ML-r²SCAN gives monoclinic Y3RuGa3 (space group C2/m) a lowest principal unscreened plasma frequency of 1.57 eV.
ML-r²SCAN gives rhombohedral FeNi3Ge3As (space group R-3m) a lowest principal unscreened plasma frequency of 2.56 eV.